Output of a DFT surrogate

With ML-r2SCAN, quasi-harmonic to first order, we obtain for YGa2N4 [Cmcm] a r²SCAN orientation-averaged coefficient of linear thermal expansion at room temperature of 8.7 ×10⁻⁶ K⁻¹.

Calculations on I4/m Ta4N5(001) on P-62m CaAgP(10-10) with ML-r2SCAN+rVV10 with HSE06 band edges (remark: this method failed a lab check) yield a Schottky barrier Φ<sub>n</sub> of 0.04 eV.

Calculations on monoclinic Rh<sub>3</sub>Sn<sub>3</sub>SI<sub>11</sub>Br<sub>2</sub> [P2<sub>1</sub>, monoclinic] with ML-r2SCAN+rVV10 yield an elastic shear modulus of 7.4 GPa.

With ML-r2SCAN with HSE06 band edges, we obtain for C at the O position (C<sub>O</sub>) in tetragonal SnSr<sub>2</sub>O<sub>4</sub> [I4/mmm, tetragonal] (remark: further charges may be stable) an acceptor ionization energy (0/-1) of 2.87 eV.

Calculations on a trigonal TaTiBiO<sub>6</sub>(0001) slab [P-31c, trigonal] (from the bulk band edges) with ML-HSE06 yield a VBM depth below vacuum of 5.37 eV.

With ML-r²SCAN, we obtain for Zn3Si2Sn2N6O20 [I4mm] (remark: without LO-TO splitting) a maximum zone-center phonon frequency (no LO-TO splitting) of 1649 cm-1.

With ML-r²SCAN, we obtain for monoclinic TiNi<sub>4</sub>Y<sub>4</sub> [C2/m, monoclinic] an elastic shear modulus of 23.3 GPa.

With ML-r2SCAN with HSE06's shift, we obtain for In<sub>23.5</sub>Ge<sub>8.6</sub>Si<sub>5.2</sub>O<sub>62.8</sub> glass (remark: a learned potential made the glass; this method failed a lab check) an estimated Tauc-plot optical bandgap of 2.81 eV.

Calculations on the (10-11) surface of Rh2Ta9S6 [P-62m] with ML-r²SCAN yield a vacuum work function of 4.09 eV.

With ML-r2SCAN+rVV10 with HSE06 band edges, we obtain for the 1L-MoS<sub>2</sub>/Zn(0001) interface (remark: this method failed a lab check) a Schottky barrier Φ<sub>n</sub> of 0.37 eV.

With ML-r2SCAN+rVV10, we obtain for La–Al–Y–O–N glass (24 at.% La, 10 at.% Al, 9.6 at.% Y, 38.3 at.% O and 18 at.% N) (remark: a learned potential made the glass) a Young's modulus (Y) of 86 GPa.

With ML-r2SCAN+rVV10, we obtain for Al<sub>31.8</sub>P<sub>4.2</sub>B<sub>2.3</sub>O<sub>61.7</sub> glass (remark: a learned potential made the glass) a Young's modulus (Y) of 135 GPa.

With ML-r2SCAN with HSE06 band edges, we obtain for Ca at the K position (Ca<sub>K</sub>) in triclinic SnK<sub>4</sub>O<sub>4</sub> [P-1, triclinic] (in the growth that favours it most) (remark: further charges may be stable) a ΔH<sub>f</sub> (E<sub>F</sub> = E<sub>VBM</sub> + E<sub>g</sub>/2) of -0.57 eV.

Calculations on monoclinic GaN<sub>2</sub> [P2<sub>1</sub>/c, monoclinic] with ML-r²SCAN yield a directionally averaged lattice thermal conductivity κ<sub>l</sub> at room temperature for a monoisotopic composition (Peierls–Boltzmann equation, r2SCAN) of 15.9 W/m-K.

With ML-r²SCAN, we obtain for largely disordered Sr3Nb on amorphous HfO2 with 2 O/nm² between them (remark: a learned potential made the glass) a work of adhesion W<sub>ad</sub> for rigid separation of 3.13 J m⁻².

Calculations on an orthorhombic SrNaSb(0 0 1) slab [Pnma, orthorhombic] with ML-r2SCAN+D4 yield a surface energy of 0.66 J m⁻².

With ML-r²SCAN, we obtain for triclinic Rh<sub>7</sub>Fe<sub>7</sub>Lu<sub>2</sub>Sr<sub>3</sub>O<sub>27</sub> [P1, triclinic] (remark: without LO-TO splitting) a maximum zone-center phonon frequency (no LO-TO splitting) of 674 cm-1.

With ML-r2SCAN+rVV10, we obtain for I-42m Cu2CdGeTe4(001) on I4/mmm SnF4(001) (remark: this method failed a lab check) an ideal work of separation of 0.28 J m⁻².

Calculations on Ga in Ag at 800 K with ML-r²SCAN yield an intergranular segregation free energy of -0.19 eV.

With ML-r²SCAN, we obtain for monoclinic NbMn<sub>2</sub>Ag<sub>2</sub>S<sub>6</sub> [C2/m, monoclinic] an estimated band gap of 0.00 eV.

With ML-r²SCAN, we obtain for the (100) surface of Mo [Im-3m] a surface energy of 3.35 J m⁻².

With ML-r2SCAN with HSE06's shift, we obtain for Hf<sub>17.5</sub>La<sub>11.3</sub>Sc<sub>7.7</sub>O<sub>63.5</sub> glass (remark: a learned potential made the glass; this method failed a lab check) an estimated Tauc-plot optical bandgap of 5.45 eV.

With ML-r²SCAN, we obtain for cubic Mo<sub>3</sub>Ta<sub>3</sub>C [Fd-3m, cubic] an estimated band gap of 0.00 eV.

With ML-r²SCAN, we obtain for orthorhombic SnIn<sub>5</sub>Y<sub>6</sub> [Immm, orthorhombic] an unscreened plasma frequency of 3.50 eV.

With ML-r2SCAN+rVV10, we obtain for a trigonal V<sub>2</sub>RaO<sub>6</sub>(2-1-12) slab [P-31m, trigonal] a VBM depth below vacuum of 6.51 eV.

With ML-r²SCAN, we obtain for MnNb on amorphous ZrO2 (remark: a learned potential made the glass; this method failed a lab check) an eWF of 3.94 eV.

Calculations on MgBe3(SeH)Se3Cl [P21/m] with ML-HSE06+D3 yield an E<sub>f</sub> of -0.95 eV per atom.

Calculations on monoclinic Ra<sub>6</sub>Ho<sub>3</sub>GeBi<sub>3</sub>O<sub>20</sub> [Pc, monoclinic] with ML-r²SCAN yield an E<sub>f</sub> of -2.52 eV per atom.

With ML-r2SCAN+rVV10, we obtain for monolayer MoSe2 on Tl(0001) a work of adhesion W<sub>adh</sub> for rigid separation of 0.48 J m⁻².

Calculations on tetragonal AlLu<sub>2</sub>Se [P4/mmm, tetragonal] with ML-HSE06 yield an estimated band gap of 0.00 eV.

Calculations on orthorhombic Li<sub>8</sub>Sb<sub>2</sub>O [Immm, orthorhombic] with ML-HSE06 yield an estimated band gap of 1.47 eV.

Calculations on monoclinic TaLaBa<sub>2</sub>S<sub>6</sub> [P2<sub>1</sub>/c, monoclinic] with ML-r²SCAN yield an estimated band gap of 1.55 eV.